Surrogate-model predictions

[surrogate HSE] h-BN [P63/mmc], F on N's site next to Si on B's site: E_bind (EF = Ev + Eg/2, isolated defects minus complex) = 2.53 eV
[surrogate HSE] alpha-Al2O3 [R-3c], Nb on Al's site next to Sn on Al's site (remark: shallow levels aren't counted): E(-/0) - E_VBM = 5.82 eV
[estimated HSE] 2H-molybdenum disulfide [P63/mmc], substitutional selenium on the sulfur site neighboring substitutional fluorine on the sulfur site (remark: shallow levels aren't counted): E(0/+) - E_VBM = 0.54 eV
[ML-HSE] β-silicon nitride, substitutional tin on the silicon site neighboring substitutional phosphorus on the silicon site: E_bind (P_Si′ + Sn_Si′′ -> (P_Si–Sn_Si)′′′, isolated defects minus complex) = -0.05 eV
[ML-HSE] 4H-silicon carbide, substitutional titanium on the silicon site neighboring substitutional potassium on the silicon site: E_bind (K_Si′′ + Ti_Si^{×} -> (K_Si–Ti_Si)′′, isolated defects minus complex) = 0.42 eV
[ML-HSE] α-gallium nitride, cobalt in an interstitial position neighboring substitutional carbon on the gallium site (remark: shallow levels aren't counted): E(2+/3+) - E_VBM = 1.01 eV
[ML-HSE] diamond cubic silicon, nitrogen in an interstitial position neighboring a substitutional palladium impurity (remark: shallow levels aren't counted): E(0/+) - E_VBM = 0.38 eV
[estimated HSE] monoclinic gallium oxide, substitutional phosphorus on the gallium site neighboring substitutional magnesium on the gallium site (remark: shallow levels aren't counted): E(-/+) - E_VBM = 4.07 eV